# Predictions of a model fitted to DFT for real and hypothetical materials (not simulated directly)

Calculations on a single aluminum impurity atom in fcc platinum with ML-r2SCAN yield a solution energy referenced to the solute's elemental chemical potential of -2.96 eV.

Calculations on the interchange of one Sn atom and one Sb atom in hexagonal tin antimonide (P6_3/mmc) (charge: 0) with ML-r2SCAN yield an energy required to interchange two atoms on nearby lattice sites of 0.51 eV.